Machine-learning estimates, not calculations

- Na(110) on LaGaO3(010) (orthorhombic perovskite structure): ML-predicted r2SCAN+rVV10 (remark: this method failed a lab check: a work of adhesion's change between two substrates) reversible work per unit area to separate the interface into two free surfaces 2.25 J m-2
- tetragonal CaO₂(001) grown on cubic Ar(100): ML-predicted r2SCAN+rVV10 work per unit area to separate the interface into two free surfaces 0.1 J m-2
- monoclinic HfZrO₄(001) [ferroelectric hafnia (100)] grown on ferroelectric orthorhombic HfO₂(110): ML-predicted r2SCAN+rVV10 work per unit area to separate the interface into two free surfaces 2.37 J m-2
- Bi(0001) on CdF2(111) (fluorite structure): ML-predicted r2SCAN+rVV10 (remark: this method failed a lab check: a work of adhesion's change between two substrates) reversible work per unit area to separate the interface into two free surfaces 0.41 J m-2
- hexagonal Sc₅Ge₃(101̄0) grown on B₂₇-TiB(001): ML-predicted r2SCAN+rVV10 work per unit area to separate the interface into two free surfaces 3.17 J m-2
- tetragonal NbAs(001) grown on α-V₂C(111): ML-predicted r2SCAN+rVV10 work per unit area to separate the interface into two free surfaces 4.49 J m-2
- MAX-phase Ti₂GaN(0001) grown on cubic KMgF₃(110): ML-predicted r2SCAN+rVV10 (remark: this method failed a lab check: work of separation) work per unit area to separate the interface into two free surfaces 1 J m-2
- Cmcm CaAg(010) on P4/mmm FePt(001): ML-predicted r2SCAN+rVV10 work per unit area to separate the interface into two free surfaces 2.47 J m-2